Estimated by a model fitted to DFT

Within ML-predicted r²SCAN, Hf migration by the interstitial mechanism in GaSb (F-43m) (zinc-blende, charge 0) is found to have a migration barrier of 1.32 eV.
A chlorine–selenium defect pair (Cl_O–Se_O) in monoclinic zirconia was studied in ML-HSE (remark: shallow levels aren't counted), where its E(+3/+1) - E_VBM equals 1.65 eV.
A copper–rhenium defect pair (Cu_Ti–Re_Ti) in rutile titanium dioxide (P4₂/mnm, No. 136) was studied in surrogate HSE (remark: shallow levels aren't counted), where its E(−2/−3) - E_VBM equals 3.07 eV.
Within ML-estimated HSE, an aluminum–gallium defect pair (Al_Ga–Gaᵢ) in IGZO (P2/m, No. 10) (an ordered alloy) is found to have an E_bind for Al_Ga⁰ + Gaᵢ⁺³ → (Al_Ga–Gaᵢ)⁺³ (energy released on pairing) of 0.36 eV.